# Learned estimates of DFT results for possibly hypothetical materials

amorphous B47Si39P14 oxide
functional: ML-r2SCAN+rVV10
remark: a learned potential made the glass
density: 2.1 g/cm³

Ag$_{32}$Cu$_{15}$Rh$_2$O$_4$(PO$_4$)$_{15}$ (space group P1)
functional: ML-r2SCAN, without spin-orbit coupling, over all directions
electron effective mass: 2.2 electron masses

KYCr$_2$O$_8$ (space group P$\bar{3}$)
functional: ML-r2SCAN
electron effective mass: 2.7 electron masses

K$_2$TiF$_6$ (space group Fm$\bar{3}$m)
functional: ML-r2SCAN
hole mass: 10 m_e